triclinic Bi3Al10Sb4As3 [P-1] / ML-r2SCAN+rVV10 / bulk modulus: 53 GPa